Approximate values from a learned model for real and hypothetical materials (not calculations):

At the ML-HSE06 level, W on Nb's site in Ba2Nb2O7 (Cmc21) (remark: further charges may be stable) shows a (+/0) defect level above the top of the valence band of 3.74 eV. At the ML-RPBE level, the (10-11) surface of TiIn (P63/mmc) shows an adsorption energy of HCOO calculated with the RPBE functional of -2.55 eV. At the ML-PBEsol level, an orthorhombic Cd2 N3 O5 Ta3(010) slab (Cmc2_1, #36) shows an ionization potential of 5.89 eV. According to ML-r²SCAN, cubic Li15 Pd4 (Fm-3m, #225) has a plasma energy ħω_p of 4.17 eV.